Surrogate-model predictions

I4/mmm Pt2Si(112) on Pnma P2O5(100)
functional: ML-predicted r2SCAN+rVV10
remark: this method failed a lab check: work of separation
work of separation (WoS): 0.2 J m⁻²

α-V3S(110) covered by MoSi2-type TaNi2(112)
functional: ML-predicted r2SCAN+rVV10
work of separation (WoS): 4.13 J m⁻²

rhombohedral RbHoS2(0001) covered by β-W(110)
functional: ML-predicted r2SCAN+rVV10
remark: this method failed a lab check: work of separation
work of separation (WoS): 0.43 J m⁻²

R-3c Ti2O3(0001) on I-42d CuInS2(101)
functional: ML-predicted r2SCAN+rVV10
remark: this method failed a lab check: work of separation
work of separation (WoS): 1.8 J m⁻²

cubic yttrium hexaboride (110) covered by hexagonal cadmium(10-11)
functional: ML-predicted r2SCAN+rVV10
work of separation (WoS): 1.58 J m⁻²

rhombohedral indium fluoride (0001) covered by CaCu5-type ThIr5(11-21)
functional: ML-predicted r2SCAN+rVV10
remark: this method failed a lab check: work of separation
work of separation (WoS): 1.68 J m⁻²

tetragonal hafnium oxide (100) covered by rhombohedral GST124(0001)
functional: ML-predicted r2SCAN+rVV10
work of separation (WoS): 0.45 J m⁻²

tetragonal Mn2Au(001) covered by hexagonal titanium(0001)
functional: ML-predicted r2SCAN+rVV10
work of separation (WoS): 3.89 J m⁻²

bcc lithium(110) covered by α-Po(100)
functional: ML-predicted r2SCAN+rVV10
work of separation (WoS): 1.48 J m⁻²

cubic carbon(111) covered by hexagonal zinc(0001)
functional: ML-predicted r2SCAN+rVV10
remark: this method failed a lab check: work of separation
work of separation (WoS): 3.11 J m⁻²

cubic rubidium hydride (110) covered by B2 YAg(110)
functional: ML-predicted r2SCAN+rVV10
remark: this method failed a lab check: work of separation
work of separation (WoS): 0.83 J m⁻²

cubic lanthanum phosphide (100) covered by orthorhombic nickel monosilicide (111)
functional: ML-predicted r2SCAN+rVV10
remark: this method failed a lab check: work of separation
work of separation (WoS): 2.05 J m⁻²

CsCl-type YbPd(111) covered by CsCl-type PrCd(111)
functional: ML-predicted r2SCAN+rVV10
work of separation (WoS): 2.56 J m⁻²

zinc(0001) deposited on sodium chloride (001)
functional: ML-predicted r2SCAN+rVV10
remark: this method failed a lab check: a work of adhesion's change between two substrates
interfacial cleavage energy: 0.28 J m⁻²

D0a TaNi3(001) covered by hexagonal cobalt(10-10)
functional: ML-predicted r2SCAN+rVV10
work of separation (WoS): 4.99 J m⁻²

orthorhombic yttrium fluoride (101) covered by cubic lanthanum dihydride (111)
functional: ML-predicted r2SCAN+rVV10
remark: this method failed a lab check: work of separation
work of separation (WoS): 0.86 J m⁻²

fluorite-type nickel disilicide (111) covered by hexagonal nickel antimonide (10-11)
functional: ML-predicted r2SCAN+rVV10
work of separation (WoS): 2.34 J m⁻²

half-Heusler lithium zinc phosphide (110) covered by orthorhombic scandium(III) selenide (001)
functional: ML-predicted r2SCAN+rVV10
work of separation (WoS): 1.1 J m⁻²

Fm-3m Co2MnGe(100) on I4/mmm Sr2TiO4(001)
functional: ML-predicted r2SCAN+rVV10
remark: this method failed a lab check: work of separation
work of separation (WoS): 1.98 J m⁻²

Fm-3m Co2FeAl(111) on P63/mmc Be(0001)
functional: ML-predicted r2SCAN+rVV10
work of separation (WoS): 4.72 J m⁻²

cubic indium arsenide (100) covered by cubic TaIr3(100)
functional: ML-predicted r2SCAN+rVV10
remark: this method failed a lab check: work of separation
work of separation (WoS): 3.32 J m⁻²

Cmce Bi2TeO6(110) on I4/mcm TlInTe2(110)
functional: ML-predicted r2SCAN+rVV10
work of separation (WoS): 0.83 J m⁻²

tetragonal TiGa3(001) covered by cubic ZrIr3(110)
functional: ML-predicted r2SCAN+rVV10
work of separation (WoS): 4.97 J m⁻²

rock-salt neodymium nitride (100) covered by cubic Ta3Al2C(100)
functional: ML-predicted r2SCAN+rVV10
remark: this method failed a lab check: work of separation
work of separation (WoS): 2.52 J m⁻²